Surrogate-model predictions

{"compound": "Fm-3m Ir(110)/Fd-3m YPt2(100)", "method": "ML-estimated r2SCAN+rVV10", "work of separation [J/m²]": 4.54}
{"compound": "P6/mmm AlB2(10-12)/P-3m1 Ta2C(01-11)", "method": "ML-estimated r2SCAN+rVV10", "work of separation [J/m²]": 3.3}
{"compound": "Na(110)/Mo5Si3(101) interface", "method": "ML-estimated r2SCAN+rVV10", "remark": "this method has passed no lab check, and failed one on pairs that react", "work of separation [J/m²]": 1.52}
{"compound": "Ta(110)/W5Si3(101) interface", "method": "ML-estimated r2SCAN+rVV10", "remark": "this method has passed no lab check, and failed one on pairs that react", "work of separation [J/m²]": 4.75}
{"compound": "I4/m Ga2Te5(100)/F-43m GaAs(111)A", "method": "ML-estimated r2SCAN+rVV10", "work of separation [J/m²]": 0.73}
{"compound": "I4/mcm Mo2B(001)/Pm-3m Cu3Au(100)", "method": "ML-estimated r2SCAN+rVV10", "work of separation [J/m²]": 4.51}
{"compound": "C2/m CuAl(001) on Pm-3m CoGa(110)", "method": "ML-estimated r2SCAN+rVV10", "work of separation [J/m²]": 2.92}
{"compound": "P-6m2 WN(0001)/Im-3m Fe(100)", "method": "ML-estimated r2SCAN+rVV10", "work of separation [J/m²]": 5.54}
{"compound": "Hf(0001)/baddeleyite-type ZrO2(111) interface", "method": "ML-estimated r2SCAN+rVV10", "remark": "this method failed a lab check: a work of adhesion's change between two substrates", "work of separation [J/m²]": 2.37}
{"compound": "P4/mbm Mo3B2(201)/P-6m2 WC(10-10)", "method": "ML-estimated r2SCAN+rVV10", "work of separation [J/m²]": 4.84}
{"compound": "P-42_1c Pd4S(100)/Pnnm FeP2(001)", "method": "ML-estimated r2SCAN+rVV10", "remark": "this method failed a lab check: work of separation", "work of separation [J/m²]": 3.83}
{"compound": "P4/mmm FePt(100)/Fm-3m K2S(110)", "method": "ML-estimated r2SCAN+rVV10", "remark": "this method failed a lab check: work of separation", "work of separation [J/m²]": 1.26}
{"compound": "P63/mmc Re(0001) on Pm-3m ScPt(111)", "method": "ML-estimated r2SCAN+rVV10", "work of separation [J/m²]": 3.44}
{"compound": "Fm-3m Th(100)/Fd-3m Gd2Ti2O7(100)", "method": "ML-estimated r2SCAN+rVV10", "remark": "this method failed a lab check: work of separation", "work of separation [J/m²]": 2.09}
{"compound": "I4/mmm Gd2BiO2(103)/Fm-3m Th(100)", "method": "ML-estimated r2SCAN+rVV10", "work of separation [J/m²]": 2.12}
{"compound": "Fm-3m Pd(110) on P6422 TaSi2(10-11)", "method": "ML-estimated r2SCAN+rVV10", "work of separation [J/m²]": 4.6}
{"compound": "R-3m AgInO2(01-12)/F-43m BP(100)", "method": "ML-estimated r2SCAN+rVV10", "work of separation [J/m²]": 2.69}
{"compound": "P63/mmc Ti2InN(0001) on I4/mmm Bi2O2Te(103)", "method": "ML-estimated r2SCAN+rVV10", "remark": "this method failed a lab check: work of separation", "work of separation [J/m²]": 3.76}
{"compound": "P4/nmm ZrS(001) on Pm-3n Nb3Au(100)", "method": "ML-estimated r2SCAN+rVV10", "work of separation [J/m²]": 2.39}
{"compound": "P6_3/mmc Er(10-10)/Pnma YAlO3(001)", "method": "ML-estimated r2SCAN+rVV10", "remark": "this method failed a lab check: work of separation", "work of separation [J/m²]": 2.43}
{"compound": "P6/mmm YB2(10-11)/P4_2/mnm SnO2(100)", "method": "ML-estimated r2SCAN+rVV10", "remark": "this method failed a lab check: work of separation", "work of separation [J/m²]": 4.35}
{"compound": "Pm-3m SrMg(100)/P-6m2 NbN(10-12)", "method": "ML-estimated r2SCAN+rVV10", "work of separation [J/m²]": 3.04}
{"compound": "Pm-3m LuMg(100) on Fm-3m Ag(111)", "method": "ML-estimated r2SCAN+rVV10", "work of separation [J/m²]": 2.51}
{"compound": "Fm-3m Au(111)/P-31m CaSb2O6(11-20)", "method": "ML-estimated r2SCAN+rVV10", "remark": "this method failed a lab check: work of separation", "work of separation [J/m²]": 1.12}
{"compound": "Pm-3m ScAl3(111)/Pm-3m SrMg(111)", "method": "ML-estimated r2SCAN+rVV10", "work of separation [J/m²]": 1.83}
{"compound": "Fd-3m LaRh2(100) on P63/mmc TlInS2(10-10)", "method": "ML-estimated r2SCAN+rVV10", "remark": "this method failed a lab check: work of separation", "work of separation [J/m²]": 1.57}
{"compound": "Zn(0001)/Cu2O(111) interface", "method": "ML-estimated r2SCAN+rVV10", "remark": "this method failed a lab check: a work of adhesion's change between two substrates", "work of separation [J/m²]": 1.3}
{"compound": "P2_1/m HfTe3(001)/P6/mmm HfB2(11-20)", "method": "ML-estimated r2SCAN+rVV10", "work of separation [J/m²]": 1.19}
{"compound": "Cc Cu2GeSe3(010) on F-43m GaN(110)", "method": "ML-estimated r2SCAN+rVV10", "work of separation [J/m²]": 1.03}
{"compound": "Fm-3m AcH2(110)/Pm-3m BaMoO3(100)", "method": "ML-estimated r2SCAN+rVV10", "work of separation [J/m²]": 2.54}
{"compound": "P4_2/mnm TaO2(101)/I4_1/amd TiO2(101)", "method": "ML-estimated r2SCAN+rVV10", "remark": "this method failed a lab check: work of separation", "work of separation [J/m²]": 1.97}
{"compound": "I-42d CuGaSe2(101)/F-43m GaAs(110)", "method": "ML-estimated r2SCAN+rVV10", "work of separation [J/m²]": 0.59}